Machine-learning estimates for real and hypothetical materials:

Formula	Symmetry	Case	Method	Ionization potential [eV]
AlScBiTe3	P-3m1, no. 164	(11-21)-oriented surface	ML-r2SCAN meta-GGA	4.80